About these data: all values are estimated by a machine-learned model of the named method and are neither calculated nor measured. Some random noise has been added.

System: the Nb-Cd pair (Nb(Si)–Cd(Ge)) in zinc-blende SiGe (F-43m, alloy in an ordered configuration); functional: estimated HSE06; complex binding energy (neutral defects, positive if bound): about 1.5 eV.
Our estimated HSE06 estimate of the complex binding energy for neutral pair from neutral constituents (positive = bound) for Fe on Si's site next to interstitial S in zinc-blende SiGe (F-43m, an ordered alloy) is 1.0 eV.
Estimated binding energy for neutral defects (energy cost of separating the pair) for a complex of a selenium atom occupying a silicon lattice site and a copper atom occupying a silicon lattice site in zinc-blende Si0.5Ge0.5 (ordered alloy phase) (estimated HSE06): 1.3 eV.
For reference, the estimated HSE06 association energy (energy released on pairing) for neutral pair from neutral constituents for an As atom occupying a Ge lattice site neighboring a Co atom occupying a Si lattice site (AsGe–CoSi) in zincblende Si₀.₅Ge₀.₅ (ordered alloy) is about 1.9 eV.
Estimated HSE06 puts the pair binding energy (isolated defects minus complex) for neutral pair from neutral constituents for Fe on Si's site next to interstitial Hf in zinc-blende SiGe (F-43m, an ordered alloy) at 2.4 eV.
In the estimated HSE06 description of the Pt interstitial paired with the Pt interstitial in Ge, the E$_{bind}$ (neutral defects, positive means attraction) is 1.10 eV.
The predicted E_bind (isolated defects minus complex) for neutral pair from neutral constituents for interstitial vanadium adjacent to W incorporated on the Si sublattice in zincblende SiGe (F4̄3m, No. 216, modeled as an ordered alloy), using estimated HSE06, is 2.2 eV.
Result for a S–Nb defect pair (S$_{\mathrm{i}}$–Nb$_{\mathrm{i}}$) in germanium, estimated HSE06 level, binding energy (positive if they attract) (between neutral defects): about 1.32 eV.
Density functional theory with estimated HSE06 puts the E_bind for neutral pair from neutral constituents (isolated defects minus complex) for the Co–Se complex (Co_{i}–Se_{Si}) in Si-I at 1.0 eV.
Note that the estimated HSE06 attachment energy (one extra neutral interstitial joining a neutral cluster, positive if bound) for the complex formed when one nickel atom in an interstitial position joins a vacant site bordered by one As in substitutional positions in Ge is 3.26 eV.
The estimated HSE06 prediction for the total binding energy (fully separated minus clustered, neutral charge states throughout) of the C2B2V complex in Si is 2.4 eV.
With exchange and correlation described by estimated HSE06, the total binding energy for a monovacancy with one Bi and two B substituted in its first shell in elemental silicon (remark: all defects neutral) is about 3.7 eV.
As for a complex of an interstitial H atom and a substitutional Al impurity in diamond-cubic Ge (Fd-3m), the binding energy of the complex (neutral pair from neutral constituents, energy cost of separating the pair) with estimated HSE06 comes out at 1.1 eV.
If estimated HSE06 is used for interstitial sodium bound to the dopant-decorated vacancy Al4V in diamond cubic Si, the resulting trap binding energy (last interstitial only, all species neutral, positive if trapped) is 1.6 eV.
With the estimated HSE06 functional, the binding energy (positive if they attract) (between neutral defects) for the Na-Zn pair (Na_Si–Zn_i) in zinc-blende SiGe (F-43m, cubic, ordered alloy) works out to 3.9 eV.
As for a Nb dopant on a Ge site adjacent to a Zr interstitial in zinc-blende Si0.5Ge0.5 (an ordered alloy), the complex binding energy (neutral pair from neutral constituents, isolated defects minus complex) with estimated HSE06 comes out at 1.65 eV.
For a bismuth–bismuth defect pair (BiGe–BiGe) in zinc-blende SiGe (ordered mixed crystal), the binding energy for neutral pair from neutral constituents (> 0 is attractive) at the estimated HSE06 level of theory is 0.5 eV.
Our estimated HSE06 estimate of the binding energy (positive if they attract) (between neutral defects) for silicon-site aluminum adjacent to germanium-site selenium in zinc-blende Si₀.₅Ge₀.₅ (F-43m, cubic, ordered alloy phase) is about 2.0 eV.
